Properties predicted by machine learning for known or invented materials.

## ZnSe(110)/As₂Te₃(001), lattice match 2
ML-r2SCAN+rVV10 with HSE06 band edges results
valence band offset ΔEv (positive if lower in As₂Te₃): -0.88 eV

## SrAu₂O₄(100)/In₂O₃(110)
ML-r2SCAN+rVV10 with HSE06 band edges results
valence band offset ΔEv (positive if lower in In₂O₃): 0.57 eV

## CaO₂H₂(0001)/Ba₂SnO₄(001)
ML-r2SCAN+rVV10 with HSE06 band edges results
valence band offset ΔEv (positive if lower in Ba₂SnO₄): -1.34 eV

## Sr₃V₂O₈(0001)/Si(111)
ML-r2SCAN+rVV10 with HSE06 band edges results
valence band offset ΔEv (positive if lower in Si): -2.04 eV

## MgMoN₂(101̄0)/MgAl₂Se₄(0001)
ML-r2SCAN+rVV10 with HSE06 band edges results
valence band offset ΔEv (positive if lower in MgAl₂Se₄): 2.03 eV

## Ba₂PdF₆(100)/MgRh₂O₄(111)
ML-r2SCAN+rVV10 with HSE06 band edges results
valence band offset ΔEv (positive if lower in MgRh₂O₄): -1.55 eV

## K₂PdCl₄(100)/BaO(100)
ML-r2SCAN+rVV10 with HSE06 band edges results
valence band offset ΔEv (positive if lower in BaO): -1.67 eV

## HfO₂(011) (Pbca)/Ge(110), lattice match 2
ML-r2SCAN+rVV10 with HSE06 band edges results
valence band offset ΔEv (positive if lower in Ge): -4.10 eV